Within ML-DFT (r2SCAN), triclinic NiGaMo2O8 (11-1) in P1 (from the bulk band edges) is found to have an ionization energy of 6.30 eV.
Within ML-r²SCAN+rVV10 with HSE06 band edges, Zn(0001) on TiO2(001) (brookite type) is found to have an electron barrier of 0.42 eV.
Within ML-r²SCAN+rVV10, hexagonal V2GaO (10-11) in P6_3/mmc is found to have a work function of 4.03 eV.
Within ML-HSE06 + spin-orbit coupling, InGaAs (In content 25%)/InAsSb (Sb content 6.25%), strained to In0.555Ga0.445As (001) (remark: this method failed a lab check) is found to have a hole barrier from the first layer into the second of -0.14 eV.
The (102) surface of K2MgPtTi2O8 in P212121 was studied in ML-RPBE, where its adsorption energy of H by RPBE equals -1.09 eV.
CoTi2S4 in Fd-3m was studied in ML-r²SCAN+rVV10, where its shear modulus equals 44.6 GPa.
Within ML-r²SCAN+rVV10, tetragonal Sr4Bi2Te in I-42d is found to have a mean lattice thermal conductivity with one isotope of each element at 300 K by the Boltzmann equation in r2SCAN of 1.12 W/(m K).
tetragonal Ru2PdPt9 (100) in P4/mmm was studied in ML-RPBE, where its adsorption energy of N by RPBE equals 0.00 eV.